However they are worded, all statements below give machine-learned estimates of the named method's results, not calculations or measurements. Some random noise has been added.

The short answer is that the surrogate r2SCAN+rVV10 impurity-modified work of separation for Au (111) bonded to SrF2 (111) with an amount of B equivalent to 1/4 ML in between (remark: this method failed a lab check: a work of adhesion's change between two substrates) is 0.5 J m⁻².
Entry for a complex of interstitial ruthenium and nickel substituting for tungsten in tungstenite (tungsten disulfide) (P6_3/mmc, No. 194): surrogate HSE06 association energy (positive means attraction) for neutral defects = about 3.14 eV.
The E<sub>bind</sub> for neutral pair from neutral constituents (energy cost of separating the pair) for a nearest-neighbor Hf<sub>Ge</sub>–Na<sub>Ge</sub> pair in diamond-cubic germanium (Fd-3m), according to surrogate HSE06, is about 2.2 eV.
For an extra C atom between lattice sites at the interface of LaGe on Si (100) (remark: an idealized interface), we find the surrogate r2SCAN segregation energy (best interface site versus semiconductor bulk, negative values favour pile-up) to be -3.6 eV.
For diamond cubic Si (Fd-3m) containing a single Co interstitial attached to a single AlV defect, surrogate HSE06 gives the neutral-interstitial binding energy as about 2.9 eV.
The surrogate r2SCAN functional places the minimum segregation energy (interface minus semiconductor interior, at the most favourable site) for one Ru atom in an interstitial position at the interface between Ga and Si (111) (remark: an idealized interface) at -1.65 eV.
The surrogate r2SCAN+rVV10 data give the relaxed separation energy per unit area for Ir (001) bonded to ZrSiO4 (100) with 2.5e14 O atoms per square centimetre in between (remark: this method failed a lab check: a work of adhesion's change between two substrates) as 1.5 J m⁻².
The pairing energy (neutral defects, positive means attraction) for a pair made of a substitutional Na atom and a substitutional S atom (Na_C–S_C) in diamond (carbon), according to surrogate HSE06, is about 5.68 eV.
Question: For the Al (111)/TaB (111) interface with 9.2e14 atoms/cm² of Cr (remark: this method has passed no lab check, and failed one on pairs that react), what is the impurity-modified work of separation in surrogate r2SCAN+rVV10? Answer: 4.2 J m⁻².
The surrogate r2SCAN functional places the segregation energy per dopant atom for an interface between HfN and Si (111) containing Bi substituting for Si (remark: an idealized interface) at about -2.0 eV.
Surrogate HSE06 puts the pair binding energy (neutral pair from neutral constituents, positive if bound) for P on Hf's site next to interstitial Ag in monoclinic HfO2 (P21/c) at 2.2 eV.
The short answer is that the surrogate r2SCAN minimum segregation energy (interface minus semiconductor interior, at the most favourable site) for one Ni atom in an interstitial position placed at the Ti2N (relaxed from COD 1100031)-on-Ge (100) interface (remark: an idealized interface) is about -1.6 eV.
In surrogate r2SCAN, the dopant segregation energy (positive if the dopant prefers the semiconductor interior to every interface site) associated with Cl at an interstitial site at the Y2Au (relaxed from COD 2018284)/SiGe (110) interface (remark: an idealized interface) is -3.8 eV.
Using surrogate r2SCAN+rVV10, we find that the work of separation for In (101)/C54-structured TiSi2 (010) with 3.7e14 Mg atoms per square centimetre between film and substrate (remark: this method has passed no lab check, and failed one on pairs that react) is about 1.5 J m⁻².
Property: separation energy per unit area (after relaxation, impurity kept on the side that minimizes the energy); system: Ag (001) on TeO2 (101) with 2.3e14 C atoms per square centimetre where the two meet (remark: not checked against measurements); surrogate r2SCAN value: about 0.0 J m⁻².
The table lists the surrogate HSE06 binding energy (positive if they attract) (between neutral defects) for a substitutional Pt impurity at the Ge site neighboring a vanadium interstitial defect in zinc-blende Si0.5Ge0.5 (F-43m, cubic, chemically ordered alloy) as about 1.8 eV.
